A machine-learned model estimated all of the following values to approximate the stated functional; they are not calculations or measurements. Some random noise has been added.

For the interface segregation energy (lowest-energy interface site minus semiconductor bulk site) for interstitial Zn at the plane of contact between Ni3Sn4 (relaxed from COD 2106093) and Ge(110) (remark: an idealized interface), the ML-estimated r2SCAN value is -2.01 eV.
Going by ML-estimated HSE06, the association energy (energy released on pairing, with all species neutral) for silicon with the Ru interstitial sitting right next to an interstitial F atom should be about 0.8 eV.
The ML-estimated HSE06 prediction for the defect-pair binding energy (all species neutral, positive for attraction) of the Na_Ge substitutional defect immediately neighbouring a vacancy on the Ge sublattice in SiGe is 2.7 eV.
For the Au(111)/A-type sesquioxide-type La2O3(0001) boundary decorated with a sheet density of 6.4e14 H atoms per cm² (remark: not checked against measurements), the relaxed work of separation expected from ML-estimated r2SCAN is about 0.5 J/m2.
ML-estimated r2SCAN puts the interface segregation energy (referenced to the dopant inside the semiconductor, negative if the best interface site attracts it) for a single Sc interstitial at the plane of contact between Li (bcc) and Si(111) (remark: an idealized interface) at -0.2 eV.
Turning to a complex of one vacancy and three Be and one In on adjoining lattice sites in germanium, the ML-estimated HSE06 overall cluster binding energy (all species neutral, positive when more stable than the fully separated parts) amounts to 2.6 eV.
Using ML-estimated r2SCAN+rVV10, we find that the relaxed interfacial work of separation for the NiAl(110)/MoC(10-10) (tungsten carbide structure) junction incorporating C at a coverage of 1/3 ML (remark: this method has passed no lab check, and failed one on pairs that react) is 2.3 J/m².
For a vacancy with three As on neighbouring lattice sites in silicon with one Cr atom in an interstitial position attached, the ML-estimated HSE06 attachment energy (one extra neutral interstitial joining a neutral cluster, positive if bound) is about 1.8 eV.
[ML-estimated HSE06] The pairwise binding energy for an interstitial Zn atom and a single Ti interstitial in adjacent positions in the GaP lattice (remark: all defects neutral) is about 1.04 eV.
[ML-estimated r2SCAN] The interface segregation energy (lowest-energy interface site minus semiconductor bulk site) for one Sc atom in an interstitial position located at the SiGe(110)/Ti5Ge3 boundary (remark: an idealized interface) is -2.6 eV.
Question: For SiGe, ordered as zinc blende (the real alloy is random) with an extra Al atom between lattice sites sitting right next to the Nb_Ge substitutional defect, what is the pair stabilization energy (energy saved by combining two neutral defects into a neutral complex) in ML-estimated HSE06? Answer: 3.4 eV.
The ML-estimated r2SCAN+rVV10 number for the work of separation of the W(110)/TiSi-ended Ti5Si3(10-11) (Mn5Si3 structure) junction incorporating B at an areal density of 9.0 nm^-2 (remark: this method has passed no lab check, and failed one on pairs that react) is 4.7 J/m2.
If you need the neutral complex binding energy for an extra C atom between lattice sites immediately neighbouring the Fe_i defect in germanium, ML-estimated HSE06 gives about 2.1 eV.
Within ML-estimated HSE06, the binding energy (drop in energy from two distant neutral defects to one neutral pair) for the Ni-on-Al substitution directly beside Br at a site normally held by O in Al2O3 (R-3c) comes to 2.1 eV.
Property: impurity-modified work of separation; system: Au(111) on Co-ended FeSi-type CoSi(111) with 0.38 ML of C where the two meet (remark: this method has passed no lab check, and failed one on pairs that react); ML-estimated r2SCAN+rVV10 value: 2.03 J/m².
Density functional theory with ML-estimated HSE06 puts the pair binding strength (energy by which the neutral pair lies below its separate neutral constituents) for one Co atom in place of a host Ga atom and Hf occupying one Ga site side by side in GaSb at 0.6 eV.
